La2YMg3 (No. 123) was studied in ML-DFT-r2SCAN, where its interband ε2 averaged over 800–2500 nm equals 34.
ScZrCo2 (No. 109) was studied in ML-r²SCAN+rVV10, where its tensile modulus equals 174 GPa.
Within ML-DFT-r2SCAN, Y5GaNiAu2Se4S7 (No. 35) is found to have a highest zone-center longitudinal optical phonon frequency of 370 1/cm.
Within ML-r²SCAN+rVV10 and HSE06, TlLaS2 (R-3m) is found to have a strongest IR peak position of 164 1/cm.